Machine-learning estimates, not calculations

- monoclinic HfO2 in P21/c, Lu on Hf's site next to Mg on Hf's site: estimated HSE06 hybrid DFT (remark: shallow levels aren't counted) (−/3−) level's depth below the conduction band minimum 4.01 eV
- beta-Ga2O3, pair made of a missing gallium atom and lithium in an interstitial position: estimated HSE06 hybrid DFT (remark: shallow levels aren't counted) (−/2−) level's depth below the conduction band minimum 2.47 eV
- anatase TiO2 in I41/amd, pair made of iodine substituting for oxygen and hydrogen in an interstitial position: ML-predicted HSE06 hybrid DFT (remark: shallow levels aren't counted) (6+/4+) level's depth below the conduction band minimum 2.92 eV
- zinc-blende AlAs, pair made of scandium substituting for aluminum and titanium substituting for aluminum: ML-predicted HSE06 hybrid DFT (remark: shallow levels aren't counted) (+/0) level's depth below the conduction band minimum 1.07 eV
- β-Si3N4, pair made of boron substituting for silicon and scandium substituting for silicon: estimated HSE06 hybrid DFT (remark: shallow levels aren't counted) (0/−) level's depth below the conduction band minimum 4.83 eV
- diamond cubic Si in Fd-3m, Cu on Si's site next to interstitial Co: ML-HSE06 hybrid DFT (remark: shallow levels aren't counted) (0/−) level's depth below the conduction band minimum 0.39 eV
- cubic In2O3, pair made of potassium substituting for indium and magnesium substituting for indium: ML-HSE06 hybrid DFT (remark: shallow levels aren't counted) (+/0) level's depth below the conduction band minimum 2.09 eV
- CaF2 in Fm-3m, pair made of nitrogen substituting for fluorine and manganese in an interstitial position: ML-HSE06 hybrid DFT (remark: shallow levels aren't counted) (−/2−) level's depth below the conduction band minimum 1.46 eV
- zinc-blende Si0.5Ge0.5, pair made of fluorine substituting for silicon and antimony substituting for silicon, chemically ordered alloy: ML-predicted HSE06 hybrid DFT (remark: shallow levels aren't counted) (0/−) level's depth below the conduction band minimum 0.03 eV
- 4H-SiC, pair made of cadmium substituting for carbon and cobalt in an interstitial position: ML-HSE06 hybrid DFT (remark: shallow levels aren't counted) (0/−) level's depth below the conduction band minimum 1.21 eV
- quartz (SiO2) in P3221, pair made of boron substituting for silicon and strontium substituting for silicon: surrogate HSE06 hybrid DFT (remark: shallow levels aren't counted) (−/2−) level's depth below the conduction band minimum 4.23 eV
- rutile GeO2 in P42/mnm, Li on Ge's site next to Si on Ge's site: ML-estimated HSE06 hybrid DFT (remark: shallow levels aren't counted) (0/−) level's depth below the conduction band minimum 2.78 eV
- wurtzite AlN in P63mc, interstitial Mn next to interstitial O: estimated HSE06 hybrid DFT (remark: shallow levels aren't counted) (2+/+) level's depth below the conduction band minimum 3.78 eV